Machine-learning estimates, not calculations

compound & method & remark & work of separation [J/m2] \\
\hline
Fm-3m Cu(100) on Pnnm Ti2Se(100) & ML-estimated r2SCAN+rVV10 & - & 2.97 \\
Cu (100) (Fm-3m)/AgAlTe$_{2}$ (110) (I-42d) interface & ML-estimated r2SCAN+rVV10 & this method failed a lab check: work of separation & 1.42 \\
SrSn (001) (Cmcm)/SnO$_{2}$ (110) (P4$_{2}$/mnm) interface & ML-estimated r2SCAN+rVV10 & this method failed a lab check: work of separation & 1.48 \\
CuZn (110) on top of rock salt-type HfC (110) & ML-estimated r2SCAN+rVV10 & this method has passed no lab check, and failed one on pairs that react & 3.47 \\
PtGe$_{2}$ (110) (Pnnm)/MnPt (001) (P4/mmm) interface & ML-estimated r2SCAN+rVV10 & - & 3.15 \\
Hf$_{2}$Ge (112) (I4/mcm)/Ca$_{4}$As$_{2}$O (101) (I4/mmm) interface & ML-estimated r2SCAN+rVV10 & this method failed a lab check: work of separation & 1.56 \\
P42/nmc ZrO2(100) on P-62m NaO(10-10) & ML-estimated r2SCAN+rVV10 & - & 1.68 \\
NbRu (111) (P4/mmm)/ZrPtGe (001) (Pnma) interface & ML-estimated r2SCAN+rVV10 & - & 4.22 \\
CsICl$_{2}$ (10-11) (R-3m)/BeSe (110) (F-43m) interface & ML-estimated r2SCAN+rVV10 & - & 0.35 \\
Nb$_{2}$GaC (0001) (P6$_{3}$/mmc)/V$_{3}$Si (111) (Pm-3n) interface & ML-estimated r2SCAN+rVV10 & - & 4.31 \\
Sn(100) on YSi(111) (CrB structure) & ML-estimated r2SCAN+rVV10 & this method has passed no lab check, and failed one on pairs that react & 1.46 \\
Ba$_{2}$CaWO$_{6}$ (001) (I4/m)/ScNiBi (100) (F-43m) interface & ML-estimated r2SCAN+rVV10 & - & 1.62 \\
YSe (100) (Fm-3m)/Li$_{2}$S (110) (Fm-3m) interface & ML-estimated r2SCAN+rVV10 & this method failed a lab check: work of separation & 0.46 \\
Sb$_{2}$Te (0001) (P-3m1)/NbAs (103) (I4$_{1}$md) interface & ML-estimated r2SCAN+rVV10 & - & 0.87 \\
CuGaS$_{2}$ (110) (I-42d)/Ca$_{2}$Nb$_{2}$O$_{7}$ (110) (Fd-3m) interface & ML-estimated r2SCAN+rVV10 & - & 0.7 \\
WP$_{2}$ (021) (Cmc2$_{1}$)/Ta$_{3}$B$_{2}$ (110) (P4/mbm) interface & ML-estimated r2SCAN+rVV10 & - & 4.05 \\
CuPd (110) on top of Ta-terminated TaN (10−11) (tungsten carbide type) & ML-estimated r2SCAN+rVV10 & this method has passed no lab check, and failed one on pairs that react & 4.22 \\
SrNbO$_{3}$ (010) (Pnma)/Cu$_{3}$NbSe$_{4}$ (100) (P-43m) interface & ML-estimated r2SCAN+rVV10 & this method failed a lab check: work of separation & 1.54 \\
Pm-3m Ti3AlC(100) on P63mc BeO(10-10) & ML-estimated r2SCAN+rVV10 & this method failed a lab check: work of separation & 1.76 \\
Mo$_{3}$Si (110) (Pm-3n)/KAs (001) (P2$_{1}$2$_{1}$2$_{1}$) interface & ML-estimated r2SCAN+rVV10 & this method failed a lab check: work of separation & 0.83 \\
Si (111) (Fd-3m)/CeO$_{2}$ (111) (Fm-3m) interface & ML-estimated r2SCAN+rVV10 & - & 3.03 \\
TiSi (001) (Pnma)/AuZn (110) (Pm-3m) interface & ML-estimated r2SCAN+rVV10 & - & 2.48 \\
CoAl (110) (Pm-3m)/Bi$_{12}$GeO$_{20}$ (110) (I23) interface & ML-estimated r2SCAN+rVV10 & this method failed a lab check: work of separation & 1.79 \\
Pnma Ir2Si(001) on P-421m BaTe3(001) & ML-estimated r2SCAN+rVV10 & this method failed a lab check: work of separation & 1.96 \\
Ti$_{5}$Te$_{4}$ (110) (I4/m)/Th (111) (Fm-3m) interface & ML-estimated r2SCAN+rVV10 & - & 1.66 \\
KHoS$_{2}$ (10-14) (R-3m)/Cu$_{2}$O (110) (Pn-3m) interface & ML-estimated r2SCAN+rVV10 & - & 1.29 \\
BaPd (010) (Cmcm)/LaTe (100) (Fm-3m) interface & ML-estimated r2SCAN+rVV10 & - & 0.79 \\
Tl(0001) on Si-ended La2SiO5(010) (X1 oxyorthosilicate structure) & ML-estimated r2SCAN+rVV10 & this method failed a lab check: a work of adhesion's change between two substrates & 0.45 \\
Pt (111) (Fm-3m)/AlAsO$_{4}$ (01-12) (P3$_{1}$21) interface & ML-estimated r2SCAN+rVV10 & this method failed a lab check: work of separation & 1.47 \\
TeO$_{3}$ (01-12) (R-3c)/ZrO$_{2}$ (110) (Pca2$_{1}$) interface & ML-estimated r2SCAN+rVV10 & - & 1.75 \\
Hf$_{5}$Si$_{3}$ (0001) (P6$_{3}$/mcm)/BN (0001) (P6$_{3}$/mmc) interface & ML-estimated r2SCAN+rVV10 & this method failed a lab check: work of separation & 0.91 \\
HoRh (100) (Pm-3m)/Nb$_{2}$C (100) (Pnma) interface & ML-estimated r2SCAN+rVV10 & - & 4.37 \\